Machine-learning estimates, not calculations

Compound	Functional	Remark	W_sep [J/m2]
YZn(110) deposited on ZrTe2(0001)	estimated r2SCAN+rVV10	-	1.5
Bi(0001) deposited on KCuO2(010)	estimated r2SCAN+rVV10	this method failed a lab check: work of separation	0.2
YPt3(111) deposited on LaMg(111)	estimated r2SCAN+rVV10	-	3.4
F-43m TiNiSn(110) on Fm-3m PbSe(100)	estimated r2SCAN+rVV10	-	1.6
NdMg2(110) deposited on AgGaTe2(110)	estimated r2SCAN+rVV10	this method failed a lab check: work of separation	1.7
Sc2C(10-10) deposited on GaSb(111)A	estimated r2SCAN+rVV10	this method failed a lab check: work of separation	2.1
BaNbO3(100) deposited on A15 W(100)	estimated r2SCAN+rVV10	-	3
Ti(0001) on MgF2(100) (rutile structure)	estimated r2SCAN+rVV10	this method failed a lab check: a work of adhesion's change between two substrates	1
CoGa3(100) deposited on AuI(001)	estimated r2SCAN+rVV10	this method failed a lab check: work of separation	0.6
Nb3Te4(10-10) deposited on Cs2ZrCl6(110)	estimated r2SCAN+rVV10	this method failed a lab check: work of separation	0.6
cubic C(110) deposited on InOF(101)	estimated r2SCAN+rVV10	-	1.9
Ti(10-10) deposited on Sr2GeSe4(100)	estimated r2SCAN+rVV10	this method failed a lab check: work of separation	2.4
Ba2Nb5O9(001) deposited on ThSe(100)	estimated r2SCAN+rVV10	-	2.1
monoclinic Al2O3(100) deposited on GeS(100)	estimated r2SCAN+rVV10	-	0.4
interface between Cu(111) and B-terminated ScB2(11−21)	estimated r2SCAN+rVV10	this method has passed no lab check, and failed one on pairs that react	3.7
Cmcm ZrSi(010) on Fd-3m MgAl2O4(100)	estimated r2SCAN+rVV10	this method failed a lab check: work of separation	1.4
YNi2(110) deposited on Nb3Se4(10-10)	estimated r2SCAN+rVV10	-	2.2
P63mc PbI2(0001) on Pm-3m CsPbCl3(100)	estimated r2SCAN+rVV10	-	0.2
SiO2(100) [P41212] deposited on Ba2ZrS4(001)	estimated r2SCAN+rVV10	-	1.9
hexagonal NbN(10-10) deposited on Mg(0001)	estimated r2SCAN+rVV10	-	1.9
CaMg2Bi2(0001) deposited on CaCl2(100)	estimated r2SCAN+rVV10	-	0.4
Ni2In3(10-10) deposited on hexagonal La(0001)	estimated r2SCAN+rVV10	-	2.8
Rb2Se(111) deposited on Ta3N5(110)	estimated r2SCAN+rVV10	-	0.6
IrGe(101) deposited on hexagonal CdS(10-10)	estimated r2SCAN+rVV10	this method failed a lab check: work of separation	1.3